Estimates for ideal, clean interfaces

ML-predicted r2SCAN+rVV10 gives Zr2Si (101) [I4/mcm] with a Ru4Si3 (001) [Pnma] overlayer an ideal work of separation (W_sep) of 4.11 J m⁻². ML-predicted r2SCAN+rVV10 predicts that P-43m Cu3TaTe4(110) on Fm-3m Rb2O(110) has an ideal work of separation (W_sep) of 0.76 J m⁻². ML-predicted r2SCAN+rVV10 gives Si (110) [Fd-3m] with a Cu2CdSnS4 (001) [I-42m] overlayer an ideal work of separation (W_sep) of 1.33 J m⁻². ML-predicted r2SCAN+rVV10 gives ZrO2-terminated BaZrO3 (001) covered by CuZn (110) (remark: this method failed a lab check: a work of adhesion's change between two substrates) a separation work of 0.99 J m⁻². ML-predicted r2SCAN+rVV10 predicts that V2GaC (0001) [P6_3/mmc] with a Co2MnSn (100) [Fm-3m] overlayer has an ideal work of separation (W_sep) of 5.19 J m⁻². ML-predicted r2SCAN+rVV10 gives CaHBr (001) [P4/nmm] with a CuAu (001) [P4/mmm] overlayer (remark: this method failed a lab check: work of separation) an ideal work of separation (W_sep) of 0.38 J m⁻². ML-predicted r2SCAN+rVV10 gives KMgH3 (110) [Pm-3m] with a Pt (110) [Fm-3m] overlayer (remark: this method failed a lab check: work of separation) an ideal work of separation (W_sep) of 2.47 J m⁻². ML-predicted r2SCAN+rVV10 gives Fm-3m La(100) on Pm-3m MgAg(110) an ideal work of separation (W_sep) of 1.76 J m⁻². ML-predicted r2SCAN+rVV10 gives TaP (001) [I4_1md] with a W (100) [Im-3m] overlayer an ideal work of separation (W_sep) of 5.01 J m⁻². ML-predicted r2SCAN+rVV10 predicts that R32 Ni3Se2(10-11) on I4/mmm Ba2ZrO4(001) (remark: this method failed a lab check: work of separation) has an ideal work of separation (W_sep) of 0.91 J m⁻². ML-predicted r2SCAN+rVV10 gives Ba3As2O8 (01-15) [R-3m] with a Cu (100) [Fm-3m] overlayer (remark: this method failed a lab check: work of separation) an ideal work of separation (W_sep) of 0.87 J m⁻². ML-predicted r2SCAN+rVV10 gives CaMg2Bi2 (10-11) [P-3m1] with a MgCu2 (111) [Fd-3m] overlayer (remark: this method failed a lab check: work of separation) an ideal work of separation (W_sep) of 1.38 J m⁻². ML-predicted r2SCAN+rVV10 predicts that IrO2 (110) covered by Fe (110) (remark: this method has passed no lab check, and failed one on pairs that react) has a separation work of 3.66 J m⁻². ML-predicted r2SCAN+rVV10 gives LaRh (010) [Cmcm] with a PrMg (100) [Pm-3m] overlayer an ideal work of separation (W_sep) of 1.66 J m⁻². ML-predicted r2SCAN+rVV10 gives V(110) on WO3(010) (monoclinic tungsten trioxide structure) (remark: this method failed a lab check: a work of adhesion's change between two substrates) a separation work of 2.99 J m⁻². ML-predicted r2SCAN+rVV10 predicts that Cd (0001) [P6_3/mmc] with an InBi (001) [P4/nmm] overlayer has an ideal work of separation (W_sep) of 0.54 J m⁻². ML-predicted r2SCAN+rVV10 predicts that SmRh (110) [Pm-3m] with a Ru (10-10) [P6_3/mmc] overlayer has an ideal work of separation (W_sep) of 3.78 J m⁻². ML-predicted r2SCAN+rVV10 predicts that Pm-3m VIr3(100) on Pm-3m TiIr3(110) has an ideal work of separation (W_sep) of 6.01 J m⁻². ML-predicted r2SCAN+rVV10 gives FeNi3 (100) [Pm-3m] with a MoO2 (001) [P4_2/mnm] overlayer an ideal work of separation (W_sep) of 3.13 J m⁻². ML-predicted r2SCAN+rVV10 predicts that Fm-3m K2SiF6(110) on Pnma SrHfO3(101) has an ideal work of separation (W_sep) of 0.57 J m⁻². ML-predicted r2SCAN+rVV10 gives Fm-3m Co2MnSi(110) on Pbcn AlTaO4(010) (remark: this method failed a lab check: work of separation) an ideal work of separation (W_sep) of 1.02 J m⁻². ML-predicted r2SCAN+rVV10 gives InSb (100) [F-43m] with a BaHBr (001) [P4/nmm] overlayer an ideal work of separation (W_sep) of 0.47 J m⁻². ML-predicted r2SCAN+rVV10 predicts that SnO (001) [P4/nmm] with a SrO2 (001) [I4/mmm] overlayer has an ideal work of separation (W_sep) of 0.25 J m⁻². ML-predicted r2SCAN+rVV10 gives Bi2GeO5 (100) [Cmc2_1] with a MoSi2 (110) [I4/mmm] overlayer (remark: this method failed a lab check: work of separation) an ideal work of separation (W_sep) of 1.58 J m⁻². ML-predicted r2SCAN+rVV10 predicts that Ba2ZnAs2 (110) [Ibam] with a Ni3B (001) [Pnma] overlayer (remark: this method failed a lab check: work of separation) has an ideal work of separation (W_sep) of 1.57 J m⁻². ML-predicted r2SCAN+rVV10 gives corundum-structured In2O3 (11−20) covered by Tl (0001) (remark: this method failed a lab check: a work of adhesion's change between two substrates) a separation work of 0.79 J m⁻². ML-predicted r2SCAN+rVV10 predicts that Rb2S (111) [Fm-3m] with a MoSi2 (110) [I4/mmm] overlayer (remark: this method failed a lab check: work of separation) has an ideal work of separation (W_sep) of 0.38 J m⁻². ML-predicted r2SCAN+rVV10 predicts that NdMg2 (111) [Fd-3m] with a Mo (100) [Im-3m] overlayer has an ideal work of separation (W_sep) of 3.17 J m⁻². ML-predicted r2SCAN+rVV10 gives TiSb2 (101) [I4/mcm] with a Ni3C (10-14) [R-3c] overlayer an ideal work of separation (W_sep) of 3.38 J m⁻². ML-predicted r2SCAN+rVV10 gives LaPO4 (001) covered by Sn (100) (remark: this method failed a lab check: a work of adhesion's change between two substrates) a separation work of 0.46 J m⁻². ML-predicted r2SCAN+rVV10 gives ZnSe (110) [F-43m] with a Pd2B (010) [Pnnm] overlayer (remark: this method failed a lab check: work of separation) an ideal work of separation (W_sep) of 1.02 J m⁻². ML-predicted r2SCAN+rVV10 gives Cu2CdGeS4 (010) [Pmn2_1] with a TiN (100) [Fm-3m] overlayer (remark: this method failed a lab check: work of separation) an ideal work of separation (W_sep) of 0.78 J m⁻².